Machine-learning estimates, not calculations

1. cubic BAs(111)A/rhombohedral MgAl₂Se₄(0001) stack: ML-r2SCAN+rVV10 work of separation 0.27 J/m²
2. hexagonal Pt₂Ge(101̄0)/tetragonal NbAs(001) stack: ML-r2SCAN+rVV10 work of separation 4.35 J/m²
3. tetragonal Y₂BiO₂(103)/cubic TiRu(111) stack: ML-r2SCAN+rVV10 work of separation 2.4 J/m²
4. hexagonal Y₅Ge₃(0001)/cubic VTc(111) stack: ML-r2SCAN+rVV10 work of separation 3.27 J/m²
5. cubic NiMnSb(100)/cubic CaS(100) stack: ML-r2SCAN+rVV10 (remark: this method failed a lab check: work of separation) work of separation 1.61 J/m²
6. Pm-3m TbZn(110) on F-43m TiNiSn(110): ML-r2SCAN+rVV10 (remark: this method failed a lab check: work of separation) work of separation 2.76 J/m²
7. hexagonal Ru(101̄1)/cubic LaNi₂(111) stack: ML-r2SCAN+rVV10 work of separation 3.57 J/m²
8. Al(001) on Al2O3(11−20) (corundum structure): ML-r2SCAN+rVV10 (remark: this method failed a lab check: a work of adhesion's change between two substrates) work of separation 1.28 J/m²
9. P4/mmm PdHg(111) on I4/mmm Ca4Bi2O(001): ML-r2SCAN+rVV10 (remark: this method failed a lab check: work of separation) work of separation 1.39 J/m²
10. Pb(001)/corundum-structured Al₂O₃(0001) interface: ML-r2SCAN+rVV10 (remark: this method failed a lab check: a work of adhesion's change between two substrates) work of separation 0.55 J/m²
11. hexagonal MgTe(101̄0)/trigonal CaCd₂P₂(101̄1) stack: ML-r2SCAN+rVV10 work of separation 0.63 J/m²
12. cubic Ra(110)/cubic MgAu(100) stack: ML-r2SCAN+rVV10 work of separation 1.73 J/m²
13. rhombohedral CuFeO₂(011̄2)/rhombohedral CuRhO₂(011̄2) stack: ML-r2SCAN+rVV10 work of separation 2.52 J/m²
14. P6/mmm ScB2(11-20) on Imm2 Cu2GeTe3(010): ML-r2SCAN+rVV10 work of separation 1.66 J/m²
15. Ir(001)/Ti-ended Ti₂AlN(0001) interface: ML-r2SCAN+rVV10 (remark: this method has passed no lab check, and failed one on pairs that react) work of separation 7.34 J/m²
16. hexagonal AuSn(0001)/hexagonal TaS₂(0001) stack: ML-r2SCAN+rVV10 work of separation 0.93 J/m²
17. rhombohedral Bi₂GeTe₄(0001)/cubic GaSb(111)A stack: ML-r2SCAN+rVV10 work of separation 0.44 J/m²
18. cubic La₂Hf₂O₇(110)/orthorhombic CaTiO₃(100) stack: ML-r2SCAN+rVV10 work of separation 1.03 J/m²
19. orthorhombic NbB(111)/tetragonal ZnCN₂(110) stack: ML-r2SCAN+rVV10 (remark: this method failed a lab check: work of separation) work of separation 1.32 J/m²
20. cubic SrS(100)/cubic Na₂Te(111) stack: ML-r2SCAN+rVV10 work of separation 0.51 J/m²
21. cubic ScNi₂(110)/cubic Ir(111) stack: ML-r2SCAN+rVV10 work of separation 4.93 J/m²
22. P63/mmc Mg(0001) on Fm-3m Au(110): ML-r2SCAN+rVV10 work of separation 2.58 J/m²
23. cubic Au(110)/orthorhombic Ru₅Si₃(110) stack: ML-r2SCAN+rVV10 work of separation 3.37 J/m²
24. Fd-3m YRh2(100) on P4/mmm MnGa(001): ML-r2SCAN+rVV10 work of separation 3.81 J/m²
25. Rh(111)/Ti-ended CaTiO₃(010) interface: ML-r2SCAN+rVV10 (remark: this method failed a lab check: a work of adhesion's change between two substrates) work of separation 1.6 J/m²
26. cubic LaSn₃(100)/cubic CdTe(100) stack: ML-r2SCAN+rVV10 (remark: this method failed a lab check: work of separation) work of separation 1.08 J/m²
27. hexagonal Ti₂GaC(0001)/hexagonal GaN(101̄0) stack: ML-r2SCAN+rVV10 (remark: this method failed a lab check: work of separation) work of separation 4.04 J/m²
28. hexagonal Ni₃N(0001)/cubic Mo(100) stack: ML-r2SCAN+rVV10 work of separation 4.82 J/m²
29. tetragonal TiAl(001)/orthorhombic CsO(010) stack: ML-r2SCAN+rVV10 (remark: this method failed a lab check: work of separation) work of separation 2.54 J/m²
30. I4/mmm CaO2(001) on Fm-3m ThO2(111): ML-r2SCAN+rVV10 work of separation 0.77 J/m²
31. Pb(001)/V-ended V₃Si(001) interface: ML-r2SCAN+rVV10 (remark: this method has passed no lab check, and failed one on pairs that react) work of separation 2.03 J/m²
32. cubic ZrIr₃(100)/cubic ZnSe(110) stack: ML-r2SCAN+rVV10 (remark: this method failed a lab check: work of separation) work of separation 2.13 J/m²